Estimated by a model fitted to DFT

P4/mmm FePd(001) on P-3m1 ZrS2(0001) was studied in ML-r²SCAN+rVV10 (remark: this method failed a lab check: work of separation), where its work of interfacial separation equals 2.36 J/m². Within ML-r²SCAN+rVV10, a film of R-3c IrF3 (10-11) on R-3c Ga2O3 (10-11) is found to have a work of interfacial separation of 1.43 J/m². P63/m Nb3S4(10-10) on Pm-3m CsPbBr3(110) was studied in ML-r²SCAN+rVV10 (remark: this method failed a lab check: work of separation), where its work of interfacial separation equals 0.93 J/m². P-3m1 MgI2(0001) on I222 Ag2BaSnSe4(010) was studied in ML-r²SCAN+rVV10, where its work of interfacial separation equals 0.19 J/m². P63/mcm Ti5Si3(10-10) on Pnma Ni2Ge(100) was studied in ML-r²SCAN+rVV10, where its work of interfacial separation equals 3.92 J/m². a film of Pnnm Zr2Se (010) on P-62m CaAgP (10-10) was studied in ML-r²SCAN+rVV10 (remark: this method failed a lab check: work of separation), where its work of interfacial separation equals 2.41 J/m². Within ML-r²SCAN+rVV10, Ca (001)/KCl (110) (remark: this method failed a lab check: a work of adhesion's change between two substrates) is found to have a work of separation (WoS) of 0.48 J/m². P63/mmc Tc(0001) on Cmc21 Gd3GaO6(110) was studied in ML-r²SCAN+rVV10 (remark: this method failed a lab check: work of separation), where its work of interfacial separation equals 1.59 J/m². Within ML-r²SCAN+rVV10, a film of P63/mmc PdTe (10-10) on Cmcm Fe3Al2Si4 (010) is found to have a work of interfacial separation of 2.42 J/m². Within ML-r²SCAN+rVV10, a film of Pbam Y4C5 (110) on Cmcm TiSi2 (001) is found to have a work of interfacial separation of 2.35 J/m². a film of C2/m TiO (20-1) on F-43m ScAuSn (100) was studied in ML-r²SCAN+rVV10 (remark: this method failed a lab check: work of separation), where its work of interfacial separation equals 2.13 J/m². Fm-3m HgF2(111) on R-3m RbDyO2(10-11) was studied in ML-r²SCAN+rVV10, where its work of interfacial separation equals 1.43 J/m². Within ML-r²SCAN+rVV10, a film of P63/mmc Hf (0001) on I4/m Ga2Te5 (101) (remark: this method failed a lab check: work of separation) is found to have a work of interfacial separation of 2.85 J/m². Within ML-r²SCAN+rVV10, a film of P-3m1 Ag2F (10-10) on P6/mmm YGa2 (11-20) is found to have a work of interfacial separation of 2.44 J/m². a film of Pnnm Pd2B (110) on I-42d AgInSe2 (101) was studied in ML-r²SCAN+rVV10 (remark: this method failed a lab check: work of separation), where its work of interfacial separation equals 1.35 J/m². Within ML-r²SCAN+rVV10, a film of P63/mmc CrSb (10-10) on I4/m Ti5Se4 (110) is found to have a work of interfacial separation of 0.77 J/m². Within ML-r²SCAN+rVV10, a film of I-42m Cu2ZnSiTe4 (103) on I-42m Cu2CdGeSe4 (103) is found to have a work of interfacial separation of 1.26 J/m². Within ML-r²SCAN+rVV10, Pnma ZrGe(010) on Fm-3m Co(100) is found to have a work of interfacial separation of 3.67 J/m². Within ML-r²SCAN+rVV10, a film of Fm-3m Ba2MgWO6 (111) on P63/mmc InGaO3 (0001) is found to have a work of interfacial separation of 1.06 J/m². Within ML-r²SCAN+rVV10, a film of P21/m MoTe2 (001) on Pm-3m ErMg (110) is found to have a work of interfacial separation of 1.67 J/m². a film of Fm-3m Pt (100) on P63/mmc Na3P (10-10) was studied in ML-r²SCAN+rVV10 (remark: this method failed a lab check: work of separation), where its work of interfacial separation equals 2.01 J/m². Within ML-r²SCAN+rVV10, La (111)/VN (001) (remark: this method has passed no lab check, and failed one on pairs that react) is found to have a work of separation (WoS) of 2.16 J/m². Within ML-r²SCAN+rVV10, a film of Pm-3m CuAu3 (100) on P4/nmm SnO (001) (remark: this method failed a lab check: work of separation) is found to have a work of interfacial separation of 1.39 J/m². Within ML-r²SCAN+rVV10, Au (111)/Pd2Si (10−11) (remark: this method has passed no lab check, and failed one on pairs that react) is found to have a work of separation (WoS) of 2.27 J/m².